* La2NiHf4As3 (P-4m2): ML-r2SCAN mean sound speed 2.7 km/s
* InAg6SbAu8 (Cm): ML-r2SCAN interband ε2 (5 eV) 4.6
* Ga2Si4Ag2SbP7 (Pc): ML-r2SCAN predicted least direct gap 1.1 eV
* cesium tribromide (CsBr3) (Pnma): ML-r2SCAN+rVV10 hole density of states mass 8 m_e
* La6Sc2Po3As (Pm): ML-r2SCAN+rVV10 interband ε2 (3 eV) 9
* Ag4Sn4Ga (I4/mmm): ML-r2SCAN bulk over shear modulus 6.6
* Sr4FeP (P4/mcc): ML-r2SCAN resistivity times mean free path along best axis 55 ×10⁻¹⁶ Ω m²
* (130) Ba4N2Se surface (Cmcm): ML-r2SCAN predicted gap at face 0.6 eV